Properties predicted by machine learning for known or invented materials

Compound; Method; Remark; Electron barrier [eV]
rhombohedral Ga₂O₃ (011̄2) covered by γ′-Cu₃Al (100), coincidence cell 2; ML-r2SCAN+rVV10 with HSE06 band edges; this method failed a lab check; 0.87